Machine-learning estimates, not calculations

Crystal & Space group & System & Method & Remark & Result \\
\hline
rutile GeO2 & - & C in place of one O atom next to substitutional P on the Ge sublattice & surrogate HSE06 & shallow levels aren't counted & distance of the +5/+3 level below the conduction band 2.66 eV \\
orthorhombic Si2N2O & - & beryllium in place of one silicon atom next to phosphorus at an oxygen site & estimated HSE06 & shallow levels aren't counted & E_C − ε(-2/-3) 2.17 eV \\
zinc-blende GaP & - & single Al atom replacing Ga adjacent to one Ni atom in place of a host Ga atom & ML-HSE06 & - & binding energy with pair and constituents neutral 0 eV \\
wurtzite AlN & - & nearest-neighbor pair of a H_i interstitial and substitutional W on the Al sublattice & ML-predicted HSE06 & - & complex binding energy for total charge +4 -1.53 eV \\
A-type La2O3 & - & Cd_La substitutional defect paired with La on the O sublattice at nearest-neighbour distance & surrogate HSE06 & shallow levels aren't counted & -2/-4 thermodynamic level (from VBM) 5.14 eV \\
β-Si3N4 & - & complex of P on the Si sublattice and one Zn atom in place of a host Si atom at nearest-neighbour separation & ML-HSE06 & - & binding energy evaluated at the valence band's top 0.44 eV \\
ZnSe & F-43m & Mo_Zn-V_Zn pair carrying total charge 0, zinc-blende & estimated HSE06 & - & long-range migration barrier 1.88 eV \\
monoclinic HfO2 & P21/c & I on O's site next to N on O's site & ML-estimated HSE06 & shallow levels aren't counted & transition level for +4/+2 relative to the VBM 1.31 eV \\
diamond cubic Si & - & Ni_i interstitial paired with a Ni interstitial & ML-HSE06 & - & binding energy (positive if they attract) (Ni_i(0) + Ni_i(0) → Ni_i–Ni_i(0)) 0.12 eV \\
SiGe, ordered as zinc blende (the real alloy is random) & - & interstitially diffusing Mn with charge +2 & estimated r2SCAN & - & migration barrier 0.73 eV \\
cuprite Cu2O & - & C on the O sublattice directly beside the Nb-on-Cu substitution & ML-estimated HSE06 & - & binding energy (positive if they attract) (C_O(-1) + Nb_Cu(+1) → C_O–Nb_Cu(0)) 2.33 eV \\
3C-SiC & - & Ge_Si-Cr_i complex & estimated HSE06 & - & binding energy associated with Ge_Si(0) + Cr_i(+2) → Ge_Si–Cr_i(+2) -0.02 eV \\
rock-salt MgO & - & Cl_i-N_i complex & surrogate HSE06 & - & fixed-charge binding energy (q = -1) 0.67 eV \\
cubic In2O3 & - & Be_In-Hf_In pair & estimated HSE06 & shallow levels aren't counted & (+1/0) level measured from the valence band maximum 0.82 eV \\
rhombohedral LaAlO3 & - & N on O's site next to P on O's site & ML-predicted HSE06 & - & fixed-charge binding energy for N_O(-1) + P_O(-1) → N_O–P_O(-2) -0.04 eV \\
Hf0.5Zr0.5O2 in hafnia's polar orthorhombic form, with Hf and Zr in alternate (001) planes & - & Cr interstitial beside Al substituting for Zr & ML-HSE06 & shallow levels aren't counted & +3/+2 thermodynamic level (from VBM) 1.62 eV \\
sphalerite ZnTe & - & In at a Zn site beside substitutional Br on the Te sublattice & ML-predicted HSE06 & - & fixed-charge binding energy (q = 0) 0.5 eV \\
GaAs & - & -1 state of Br substituting As and migrating via a As vacancy, zinc-blende & ML-r2SCAN & - & rate-limiting migration barrier 2.75 eV \\
Al2O3 & - & As interstitial with charge +5, θ-phase & surrogate r2SCAN & - & migration barrier 2.18 eV \\
α-quartz SiO2 & P3221 & O interstitial beside interstitial Na & ML-predicted HSE06 & shallow levels aren't counted & location of ε(0/-1) above the valence band edge 3.26 eV \\
InGaZnO4 & P2/m & nearest-neighbor pair of a H_i interstitial and magnesium replacing an indium atom, an ordered alloy & surrogate HSE06 & - & Fermi-level-dependent binding energy at mid-gap 0.69 eV \\
diamond & - & first-neighbour pair formed by Cl on the C sublattice and As on the C sublattice & ML-predicted HSE06 & shallow levels aren't counted & transition level above valence band (+2/+1) 1.9 eV \\
beta-Ga2O3 & C2/m & Sr_Ga-Cl_i complex & ML-predicted HSE06 & - & binding energy of the -2 complex 0.29 eV \\
wurtzite BeO & P63mc & nearest-neighbor pair of substitutional In on the Be sublattice and a Ga atom occupying a Be site & ML-estimated HSE06 & - & binding energy at E_F = mid-gap -0.84 eV \\